Neural-network predictions for real and hypothetical materials (not simulated directly).

| Formula | Theory | Remark | Result |
|---|---|---|---|
| Si0.5625Ge0.4375/Si0.03125Ge0.96875 on Ge(110) | ML-HSE06 with spin–orbit coupling | this method failed a lab check | conduction band offset (Si$_{0.03125}$Ge$_{0.96875}$ relative to Si$_{0.5625}$Ge$_{0.4375}$) 0.17 eV |
| junction between AlSb and In$_{0.875}$Ga$_{0.125}$As$_{0.3125}$P$_{0.6875}$ (substrate: InP(001)) | ML-HSE06 with spin–orbit coupling | this method failed a lab check | conduction band offset (In$_{0.875}$Ga$_{0.125}$As$_{0.3125}$P$_{0.6875}$ relative to AlSb) -0.70 eV |
| junction between Zn$_x$Cd$_{1-x}$Se (x = 0.4375) and Al$_{0.625}$Ga$_{0.375}$As$_{0.75}$Sb$_{0.25}$ (substrate: Zn$_{0.5}$Cd$_{0.5}$Se(001)) | ML-HSE06 with spin–orbit coupling | this method failed a lab check | conduction band offset (Al$_{0.625}$Ga$_{0.375}$As$_{0.75}$Sb$_{0.25}$ relative to Zn$_{0.4375}$Cd$_{0.5625}$Se) 0.81 eV |
| In0.1875Ga0.8125N/In0.125Ga0.875N on GaAs(0001) | ML-HSE06 with spin–orbit coupling | this method failed a lab check | conduction band offset (In$_{0.125}$Ga$_{0.875}$N relative to In$_{0.1875}$Ga$_{0.8125}$N) 0.15 eV |
| junction between ZnSe and In$_x$Al$_{1-x}$P (x = 0.3125) (substrate: GaAs(001)) | ML-HSE06 with spin–orbit coupling | this method failed a lab check | conduction band offset (In$_{0.3125}$Al$_{0.6875}$P relative to ZnSe) -0.03 eV |
| In0.1875Al0.125Ga0.6875As/In0.25Al0.75As0.1875Sb0.8125 on In0.375Ga0.625P(001) | ML-HSE06 with spin–orbit coupling | this method failed a lab check | conduction band offset (In$_{0.25}$Al$_{0.75}$As$_{0.1875}$Sb$_{0.8125}$ relative to In$_{0.1875}$Al$_{0.125}$Ga$_{0.6875}$As) -0.02 eV |
| junction between Si$_{1-x}$Ge$_x$ (x = 0.21875) and Si (substrate: Si$_{0.75}$Ge$_{0.25}$(001)) | ML-HSE06 with spin–orbit coupling | this method failed a lab check | conduction band offset (Si relative to Si$_{0.78125}$Ge$_{0.21875}$) -0.18 eV |
| junction between Hg$_x$Cd$_{1-x}$Se (x = 0.375) and GaAs$_{1-x}$Sb$_x$ (x = 0.6875) (substrate: InP(001)) | ML-HSE06 with spin–orbit coupling | this method failed a lab check | conduction band offset (GaAs$_{0.3125}$Sb$_{0.6875}$ relative to Hg$_{0.375}$Cd$_{0.625}$Se) 0.94 eV |
| junction between InAs$_{1-x}$P$_x$ (x = 0.8125) and In$_{0.625}$Ga$_{0.375}$As$_{0.8125}$P$_{0.1875}$ (substrate: InP(110)) | ML-HSE06 with spin–orbit coupling | this method failed a lab check | conduction band offset (In$_{0.625}$Ga$_{0.375}$As$_{0.8125}$P$_{0.1875}$ relative to InAs$_{0.1875}$P$_{0.8125}$) -0.21 eV |
| junction between Al$_x$Ga$_{1-x}$Sb (x = 0.1875) and In$_{0.875}$Al$_{0.125}$As$_{0.5625}$Sb$_{0.4375}$ (substrate: InAs(001)) | ML-HSE06 with spin–orbit coupling | this method failed a lab check | conduction band offset (In$_{0.875}$Al$_{0.125}$As$_{0.5625}$Sb$_{0.4375}$ relative to Al$_{0.1875}$Ga$_{0.8125}$Sb) -0.68 eV |
| junction between Al$_{0.875}$Ga$_{0.125}$As$_{0.5}$P$_{0.5}$ and In$_x$Al$_{1-x}$As (x = 0.6875) (substrate: InP(001)) | ML-HSE06 with spin–orbit coupling | this method failed a lab check | conduction band offset (In$_{0.6875}$Al$_{0.3125}$As relative to Al$_{0.875}$Ga$_{0.125}$As$_{0.5}$P$_{0.5}$) -0.17 eV |
| junction between In$_{0.375}$Al$_{0.625}$As$_{0.3125}$Sb$_{0.6875}$ and In$_{0.125}$Ga$_{0.875}$As$_{0.125}$Sb$_{0.875}$ (substrate: AlP(110)) | ML-HSE06 with spin–orbit coupling | this method failed a lab check | conduction band offset (In$_{0.125}$Ga$_{0.875}$As$_{0.125}$Sb$_{0.875}$ relative to In$_{0.375}$Al$_{0.625}$As$_{0.3125}$Sb$_{0.6875}$) 0.15 eV |
| Al0.125Ga0.875Sb/AlSb on AlP(001) | ML-HSE06 with spin–orbit coupling | this method failed a lab check | conduction band offset (AlSb relative to Al$_{0.125}$Ga$_{0.875}$Sb) -0.24 eV |
| junction between Si$_{1-x}$Ge$_x$ (x = 0.875) and In$_{0.0625}$Al$_{0.25}$Ga$_{0.6875}$As (substrate: Ge(110)) | ML-HSE06 with spin–orbit coupling | this method failed a lab check | conduction band offset (In$_{0.0625}$Al$_{0.25}$Ga$_{0.6875}$As relative to Si$_{0.125}$Ge$_{0.875}$) 0.15 eV |
| junction between Hg$_{0.375}$Cd$_{0.125}$Mg$_{0.5}$Te and Cd$_{0.0625}$Mg$_{0.9375}$Se$_{0.375}$Te$_{0.625}$ (substrate: CdS$_{0.1875}$Te$_{0.8125}$(001)) | ML-HSE06 with spin–orbit coupling | this method failed a lab check | conduction band offset (Cd$_{0.0625}$Mg$_{0.9375}$Se$_{0.375}$Te$_{0.625}$ relative to Hg$_{0.375}$Cd$_{0.125}$Mg$_{0.5}$Te) 0.70 eV |
| junction between Al$_x$Ga$_{1-x}$Sb (x = 0.8125) and In$_{0.25}$Al$_{0.75}$As$_{0.6875}$Sb$_{0.3125}$ (substrate: InAs$_{0.6875}$P$_{0.3125}$(001)) | ML-HSE06 with spin–orbit coupling | this method failed a lab check | conduction band offset (In$_{0.25}$Al$_{0.75}$As$_{0.6875}$Sb$_{0.3125}$ relative to Al$_{0.8125}$Ga$_{0.1875}$Sb) -0.23 eV |
| Zn0.9375Mg0.0625Se/Al0.5Ga0.5As0.375Sb0.625 on GaAs(001) | ML-HSE06 with spin–orbit coupling | this method failed a lab check | conduction band offset (Al$_{0.5}$Ga$_{0.5}$As$_{0.375}$Sb$_{0.625}$ relative to Zn$_{0.9375}$Mg$_{0.0625}$Se) 0.20 eV |
| junction between In$_x$Ga$_{1-x}$P (x = 0.9375) and Ge (substrate: GaAs(001)) | ML-HSE06 with spin–orbit coupling | this method failed a lab check | conduction band offset (Ge relative to In$_{0.9375}$Ga$_{0.0625}$P) 0.09 eV |
| junction between GaP$_{1-x}$Sb$_x$ (x = 0.625) and In$_{0.8125}$Al$_{0.1875}$As$_{0.75}$Sb$_{0.25}$ (substrate: GaSb(001)) | ML-HSE06 with spin–orbit coupling | this method failed a lab check | conduction band offset (In$_{0.8125}$Al$_{0.1875}$As$_{0.75}$Sb$_{0.25}$ relative to GaP$_{0.375}$Sb$_{0.625}$) -0.36 eV |
| AlAs0.9375Sb0.0625/In0.75Ga0.25As0.4375Sb0.5625 on InP0.5Sb0.5(110) | ML-HSE06 with spin–orbit coupling | this method failed a lab check | conduction band offset (In$_{0.75}$Ga$_{0.25}$As$_{0.4375}$Sb$_{0.5625}$ relative to AlAs$_{0.9375}$Sb$_{0.0625}$) -0.31 eV |
| AlAs0.0625Sb0.9375/CdS on CdS(001) | ML-HSE06 with spin–orbit coupling | this method failed a lab check | conduction band offset (CdS relative to AlAs$_{0.0625}$Sb$_{0.9375}$) -0.91 eV |
| junction between Al$_{0.0625}$Ga$_{0.9375}$As$_{0.5625}$Sb$_{0.4375}$ and Zn$_{0.3125}$Cd$_{0.1875}$Mg$_{0.5}$Se (substrate: InP(001)) | ML-HSE06 with spin–orbit coupling | this method failed a lab check | conduction band offset (Zn$_{0.3125}$Cd$_{0.1875}$Mg$_{0.5}$Se relative to Al$_{0.0625}$Ga$_{0.9375}$As$_{0.5625}$Sb$_{0.4375}$) 0.13 eV |
| In0.375Ga0.625As/MgSe0.9375Te0.0625 on In0.375Al0.625As(001) | ML-HSE06 with spin–orbit coupling | this method failed a lab check | conduction band offset (MgSe$_{0.9375}$Te$_{0.0625}$ relative to In$_{0.375}$Ga$_{0.625}$As) 0.94 eV |
| InP/GaAs0.125Sb0.875 on GaSb(001) | ML-HSE06 with spin–orbit coupling | this method failed a lab check | conduction band offset (GaAs$_{0.125}$Sb$_{0.875}$ relative to InP) 0.27 eV |
| junction between In$_{0.5}$Al$_{0.1875}$Ga$_{0.3125}$As and In$_{0.4375}$Ga$_{0.5625}$As$_{0.75}$Sb$_{0.25}$ (substrate: GaSb(001)) | ML-HSE06 with spin–orbit coupling | this method failed a lab check | conduction band offset (In$_{0.4375}$Ga$_{0.5625}$As$_{0.75}$Sb$_{0.25}$ relative to In$_{0.5}$Al$_{0.1875}$Ga$_{0.3125}$As) -0.09 eV |
| In0.6875Ga0.3125As/GaAs0.0625Sb0.9375 on GaAs(001) | ML-HSE06 with spin–orbit coupling | this method failed a lab check | conduction band offset (GaAs$_{0.0625}$Sb$_{0.9375}$ relative to In$_{0.6875}$Ga$_{0.3125}$As) 0.68 eV |
| junction between GaAs$_{1-x}$Sb$_x$ (x = 0.3125) and InP (substrate: InAs(110)) | ML-HSE06 with spin–orbit coupling | this method failed a lab check | conduction band offset (InP relative to GaAs$_{0.6875}$Sb$_{0.3125}$) 0.18 eV |
| In0.5625Ga0.4375As/GaAs0.4375Sb0.5625 on InAs(001) | ML-HSE06 with spin–orbit coupling | this method failed a lab check | conduction band offset (GaAs$_{0.4375}$Sb$_{0.5625}$ relative to In$_{0.5625}$Ga$_{0.4375}$As) 0.41 eV |
| junction between In$_{0.5}$Ga$_{0.5}$As$_{0.25}$P$_{0.75}$ and In$_x$Ga$_{1-x}$P (x = 0.875) (substrate: In$_{0.25}$Al$_{0.75}$As(001)) | ML-HSE06 with spin–orbit coupling | this method failed a lab check | conduction band offset (In$_{0.875}$Ga$_{0.125}$P relative to In$_{0.5}$Ga$_{0.5}$As$_{0.25}$P$_{0.75}$) -0.11 eV |
| junction between In$_x$Al$_{1-x}$As (x = 0.1875) and GaAs (substrate: GaP$_{0.5}$Sb$_{0.5}$(001)) | ML-HSE06 with spin–orbit coupling | this method failed a lab check | conduction band offset (GaAs relative to In$_{0.1875}$Al$_{0.8125}$As) -0.40 eV |
| junction between CdSe and Al$_x$Ga$_{1-x}$Sb (x = 0.25) (substrate: InP(001)) | ML-HSE06 with spin–orbit coupling | this method failed a lab check | conduction band offset (Al$_{0.25}$Ga$_{0.75}$Sb relative to CdSe) 1.03 eV |
| junction between GaSb and In$_x$Ga$_{1-x}$As (x = 0.75) (substrate: InP(110)) | ML-HSE06 with spin–orbit coupling | this method failed a lab check | conduction band offset (In$_{0.75}$Ga$_{0.25}$As relative to GaSb) -0.77 eV |